Estimates for ideal, clean interfaces

Within ML-r2SCAN+rVV10, R-3m BaTiF6(10-10) grown on P4_2/nmc ZrO2(001) is found to have an interface separation energy of 1.2 J m⁻².
Fm-3m InTe(100) grown on Cmcm Hf3AlN(010) was studied in ML-r2SCAN+rVV10, where its interface separation energy equals 2.5 J m⁻².
Fd-3m Ge(100) grown on Cmcm Sr2Ta2O7(010) was studied in ML-r2SCAN+rVV10, where its interface separation energy equals 0.5 J m⁻².
Immm V3B4(112) on Fm-3m KCl(100) was studied in ML-r2SCAN+rVV10 (remark: this method failed a lab check: work of separation), where its interface separation energy equals 0.5 J m⁻².
Pnma Co2Si(100) on P3121 GeO2(01-11) was studied in ML-r2SCAN+rVV10 (remark: this method failed a lab check: work of separation), where its interface separation energy equals 2.5 J m⁻².
P4/nmm ZrS(001) grown on F-43m CdS(100) was studied in ML-r2SCAN+rVV10 (remark: this method failed a lab check: work of separation), where its interface separation energy equals 0.6 J m⁻².
Within ML-r2SCAN+rVV10, Im-3m Cr(110) grown on Cmcm Fe3Al2Si4(010) is found to have an interface separation energy of 3.3 J m⁻².
Within ML-r2SCAN+rVV10, Cmcm CaAg(111) grown on P4/mbm Hf3Si2(110) is found to have an interface separation energy of 2.3 J m⁻².
Within ML-r2SCAN+rVV10, Fm-3m Pt(111) grown on P6_3/mmc TlInS2(0001) (remark: this method failed a lab check: work of separation) is found to have an interface separation energy of 1.2 J m⁻².
Within ML-r2SCAN+rVV10, Fm-3m ZrC(100) on Pn-3m SiC2N4(100) (remark: this method failed a lab check: work of separation) is found to have an interface separation energy of 1.1 J m⁻².
Within ML-r2SCAN+rVV10, P6_3/mmc Lu(10-10) grown on Fd-3m LuIr2(111) is found to have an interface separation energy of 4.8 J m⁻².
Within ML-r2SCAN+rVV10, P6_3/mmc Tl(10-11) grown on F-43m AlSb(110) (remark: this method failed a lab check: work of separation) is found to have an interface separation energy of 0.7 J m⁻².
Cmc2_1 Sr2Nb2O7(010) grown on Fd-3m ZnGa2O4(100) was studied in ML-r2SCAN+rVV10, where its interface separation energy equals 0.8 J m⁻².
Within ML-r2SCAN+rVV10, P-3m1 Ni2In3(10-10) grown on Fm-3m MgS(100) (remark: this method failed a lab check: work of separation) is found to have an interface separation energy of 0.6 J m⁻².
the Sn(100)/AlN(11−20) (wurtzite structure) interface was studied in ML-r2SCAN+rVV10 (remark: this method failed its lab check), where its work of interfacial separation per unit area equals 1 J m⁻².
Fm-3m NaBr(110) on P3221 CaIr2P2(10-10) was studied in ML-r2SCAN+rVV10, where its interface separation energy equals 0.6 J m⁻².
Within ML-r2SCAN+rVV10, P4/mmm Ba2Nb5O9(001) grown on Pnnm Pd2B(010) is found to have an interface separation energy of 1.4 J m⁻².
I4/mmm Gd2BiO2(101) grown on Fd-3m LiGa(111) was studied in ML-r2SCAN+rVV10, where its interface separation energy equals 1.1 J m⁻².
Within ML-r2SCAN+rVV10, P6/mmm AlB2(0001) grown on P6_322 Ni3N(0001) is found to have an interface separation energy of 4.7 J m⁻².
the In(101)/W2C(111) (ζ-Fe2N structure) interface was studied in ML-r2SCAN+rVV10 (remark: this method has passed no lab check, and failed one on pairs that react), where its work of interfacial separation per unit area equals 2.3 J m⁻².
P-3m1 HfTe2(0001) grown on Pm-3m PrB6(111) was studied in ML-r2SCAN+rVV10, where its interface separation energy equals 0.5 J m⁻².
Within ML-r2SCAN+rVV10, the Ba(110)/Ca-ended CaTiO3(010) (orthorhombic perovskite structure) interface (remark: this method failed a lab check: a work of adhesion's change between two substrates) is found to have a work of interfacial separation per unit area of 0.5 J m⁻².
Within ML-r2SCAN+rVV10, Fm-3m CsF(110) grown on F-43m CdS(110) is found to have an interface separation energy of 0.8 J m⁻².
P4_2/mnm CoGa3(001) grown on F-43m ErNiSb(110) was studied in ML-r2SCAN+rVV10 (remark: this method failed a lab check: work of separation), where its interface separation energy equals 2.3 J m⁻².
R-3 SbI3(01-12) on P63/mmc Li3P(10-10) was studied in ML-r2SCAN+rVV10, where its interface separation energy equals 0.9 J m⁻².
Within ML-r2SCAN+rVV10, Cmc21 K2S3(100) on R-3m MgB9N(10-11) is found to have an interface separation energy of 1.2 J m⁻².
Within ML-r2SCAN+rVV10, P6/mmm HfB2(11-20) grown on R-3c LaAlO3(01-12) (remark: this method failed a lab check: work of separation) is found to have an interface separation energy of 2.6 J m⁻².
Within ML-r2SCAN+rVV10, Ccce AuSn4(001) grown on P6_3/mmc Tl(10-11) is found to have an interface separation energy of 0.9 J m⁻².
Within ML-r2SCAN+rVV10, P-3m1 Sb2Te(0001) grown on Fd-3m HfMo2(100) is found to have an interface separation energy of 2.9 J m⁻².
Within ML-r2SCAN+rVV10, P-42_1c Pd4S(001) grown on Fm-3m CaTe(100) (remark: this method failed a lab check: work of separation) is found to have an interface separation energy of 1.5 J m⁻².
Fm-3m ThP(100) grown on P4/nmm BaHCl(001) was studied in ML-r2SCAN+rVV10 (remark: this method failed a lab check: work of separation), where its interface separation energy equals 0.4 J m⁻².
Within ML-r2SCAN+rVV10, Fm-3m DyH2(111) grown on Fd-3m PrMg2(110) is found to have an interface separation energy of 1.4 J m⁻².